Estimates, from a fitted model

Columns: ML-estimated forbidden gap [electron-volts]; ML-estimated bulk modulus K [GPa]
Bi2Te3H6O12 = 3.46 40.2
Bi2Se2.1S0.9 = 0.40 43.4
La6Rh4S15 = 1.11 87
Zn0.66Cd0.44Si0.04Sn0.96Cu1.85S4.1 = 1.47 70
Cs1.88Na0.12HfMo3O12 = 3.47 32.2
Tb5Se7 = 1.61 77
Ca2FeWO6 = 1.37 150
Sr6GeH10N4 = 2.40 41.6
C3Cl2 [P21/c, #14] = 3.15 10.5
Ba0.9Mg0.1O = 4.18 78
CsHoHgSe3 = 2.47 28.5
Ba2Ag3Cl7 = 4.36 31.1
Dy3AlS6 [Cmc21, #36] = 2.99 77
SmSc0.1In0.9O3 = 4.23 167
RbPrTe2 = 2.23 27.2
Al0.1In0.53Ga0.333AsPt0.037 = 0.90 67